Estimates, from a fitted model

Columns: ML-estimated Debye temperature [K]; ML-estimated highest phonon frequency [cm-1]
Lu0.45Sc0.55MnSi: 400 369
CuRb₂As: 160 276
Nb₀.₉₆Hf₀.₀₄: 270 225
EuNi2PSn: 260 317
FeVAgO₄: 360 805
InGa₂Y: 240 198
RbGe₂ (Imma): 200 278
Pb₃In₂K₁₂O₁₂: 230 526
Ag₆Cr₅TlCs₂S₁₂: 220 390
Ni₀.₃₁Mo₀.₆₉: 440 331
Bi₅In₄Ca₅: 160 181
MgAu2: 190 212
Sn₇Ni₃Ho₂Ce₂: 240 217
SnFeLi: 280 350
CdCuNd: 210 169
ZrAgRbTe₃: 150 191